Neither calculated nor measured, every value below is a machine-learned model's estimate of what the named method would find. Some random noise has been added.

The pair binding energy (energy cost of separating the pair) for neutral defects obtained with ML-hybrid DFT (HSE06) for a vacancy of Ga next to interstitial Mn in zinc-blende GaAs (F-43m) is 4.15 eV.
In the case of the P-C pair (PTi–CO) in anatase TiO2, the binding energy (positive if they attract) (between neutral defects) from ML-hybrid DFT (HSE06) is 3.0 eV.
Modelling a substitutional F impurity at the N site next to a substitutional In impurity at the B site in zinc-blende boron nitride with ML-hybrid DFT (HSE06), one finds that the E_bind (positive = bound) for neutral defects is about 1.7 eV.
Method: ML-hybrid DFT (HSE06); property: Eb (isolated defects minus complex) for neutral pair from neutral constituents; structure: the Naᵢ-Pdᵢ associate in wurtzite ZnO (P6₃mc); value: about 2.0 eV.
Next is C incorporated on the N sublattice paired with Ru at an interstitial site in wurtzite GaN (P6_3mc), where ML-hybrid DFT (HSE06) puts the complex binding energy (neutral pair from neutral constituents, energy released on pairing) at 3.1 eV.
